Calculated results with some random noise added

Calculations on Te_Si + V_Si complex in charge state 0 in Si (diamond-cubic, unpaired electrons: 2) with approximate r2SCAN (remark: If the spin changes on the way, to 0 unpaired electrons, the barrier in r2SCAN could be as low as 1.95 eV; If the spin changes on the way, to 0 unpaired electrons, the barrier in HSE06 could be as low as 1.97 eV) yield a kinetic barrier to long-range diffusion (in all three dimensions) of 2.33 eV.
With approximate HSE06, we obtain for a complex of the O interstitial and a single Sn atom replacing In at nearest-neighbour separation in bixbyite In2O3 an energy lowering upon pairing, Sn_In(+1) + O_i(+1) → Sn_In–O_i(+2) of -0.96 eV.
With approximate HSE06, we obtain for O at a site normally held by C in the first coordination shell of O substituting for C in 4H-SiC (P63mc) a binding energy for O_C(+1) + O_C(+1) → O_C–O_C(+2) of 0.98 eV.
With approximate HSE06, we obtain for the Al_Hf-Al_Zr complex in HfZrO4 (Pc) (an ordered alloy) a binding energy with the Fermi level at mid-gap of 0.12 eV.
Calculations on Si on Ga's site next to a vacancy of O in β-Ga2O3 with approximate HSE06 yield a binding energy, neutral complex from neutral partners of -1.3 eV.
Calculations on Ge on Al's site next to a vacancy of N in wurtzite AlN with approximate HSE06 (remark: a lower state of Ge_Al–v_N(-3) may be missing) yield a stabilization energy of the pair in Ge_Al(-1) + v_N(-2) → Ge_Al–v_N(-3) of 3.26 eV.
Calculations on Sn in place of one Ga atom paired with the Ga vacancy in InGaZnO4 (P2/m) (an ordered alloy) with approximate HSE06 (remark: the host may rearrange around Sn_Ga–v_Ga(+1); the host may rearrange around v_Ga(0); v_Ga can rearrange into a lower defect) yield a complex binding energy with E_F at the valence band's top of 0.39 eV.
With approximate r2SCAN, we obtain for the Re_Ti-V_Ti pair in Ti (hcp) a migration enthalpy (within the (0 0 1) plane) of 1.07 eV.
With approximate HSE06, we obtain for diffusing Na interstitials, q = +1 in β-Si3N4 a hopping barrier for long-range diffusion (along [0 0 1]) of 0.3 eV.
Calculations on Si on Hf's site next to Ti on Hf's site in monoclinic HfO2 with approximate HSE06 yield a distance of the +1/0 level below the conduction band of 4.59 eV.
With approximate HSE06, we obtain for substitutional P on the N site and P on the N sublattice side by side in wurtzite GaN a charge-neutral pair binding energy of 0.58 eV.
Calculations on interstitial C diffusion in BN (F-43m) (zinc-blende, charge 0) with approximate HSE06 yield a migration enthalpy (in all three dimensions) of 1.88 eV.
Calculations on the B_Ga-N_As complex in zinc-blende GaAs with approximate HSE06 (remark: B_Ga–N_As(-2) has rearranged away from the named sites) yield an energy released by the reaction B_Ga(0) + N_As(0) + 2 e⁻ → B_Ga–N_As(-2) of 0.42 eV.
Calculations on a nearest-neighbor pair of the indium vacancy and substitutional sulfur on the arsenic sublattice in In0.5Ga0.5As, with In and Ga in alternate (001) planes (the real alloy is mostly random) with approximate HSE06 (remark: v_In can rearrange into a lower defect) yield a binding energy with the Fermi level at mid-gap of 0.83 eV.
With approximate HSE06, we obtain for a Ga_Al substitution next to a Zr_Al substitution in alpha-Al2O3 a neutral complex dissociation energy of 0.39 eV.
Calculations on the interstitial Sb atom carrying total charge +1 in InP (F-43m) (zinc-blende) with approximate r2SCAN yield a migration barrier (in all three dimensions) of 1.09 eV.
With approximate HSE06, we obtain for Mo on the W sublattice as a nearest neighbour of interstitial H in 2H-WS2 a defect-pair binding energy for Mo_W(0) + H_i(0) → Mo_W–H_i(0) of 0.54 eV.
Calculations on the +1 state of H(i) in ZrO2 (monoclinic) with approximate r2SCAN yield a migration enthalpy (within the (1 0 0) plane) of 0.22 eV.
With approximate HSE06, we obtain for the Ge_Si-Li_i pair in α-quartz SiO2 (P3221) an energy gain upon Ge_Si(0) + Li_i(+1) → Ge_Si–Li_i(+1) of 0.06 eV.
Calculations on Cl on Te's site next to Cl on Te's site in zinc-blende ZnTe with approximate HSE06 (remark: the host may rearrange around Cl_Te–Cl_Te(0); the host may rearrange around Cl_Te(-1)) yield a binding energy (attraction positive) for Cl_Te(-1) + Cl_Te(+1) → Cl_Te–Cl_Te(0) of 0.76 eV.
With approximate HSE06, we obtain for F on O's site next to N on O's site in rhombohedral perovskite LaAlO3 a +5/+4 ionization level above the VBM of 0.99 eV.
Calculations on diffusing Ge interstitials [+2] in ZnO (P63mc) (wurtzite) with approximate r2SCAN (remark: In r2SCAN a form with the displaced host atom further from the guest, or the host further rearranged, lies up to 0.3 eV below the lowest compact form) yield a migration barrier (within the (0 0 1) plane) of 0.93 eV.
With approximate HSE06, we obtain for Ni migration by the interstitial mechanism in SnO2 (P42/mnm) (rutile, charge +2, unpaired electrons: 2) (remark: By the program's test, r2SCAN's top is a crossing of two electronic states, and not a smooth saddle) a migration barrier (along [0 0 1]) of 0.87 eV.
With approximate r2SCAN, we obtain for the Cl_O-V_O pair in charge state +1 in ZrSiO4 (zircon-type) (remark: At the highest saddle the closed shell isn't the lowest electronic state) a migration barrier (in all three dimensions) of 3.67 eV.